Estimated by a model fitted to DFT

Im-3m Fe(100) on P63/mcm Mn5Ge3(10-10) / estimated r2SCAN+rVV10 / work of interfacial separation: 3.3 J/m²
YZn(100)/Ag3Sn(100) interface / estimated r2SCAN+rVV10 / work of interfacial separation: 2.3 J/m²
Ti6Ge5(010)/HoMg(100) interface / estimated r2SCAN+rVV10 / work of interfacial separation: 2.7 J/m²
Nb5Ge3(211)/BaWO4(101) interface / estimated r2SCAN+rVV10 (remark: this method failed a lab check: work of separation) / work of interfacial separation: 0.9 J/m²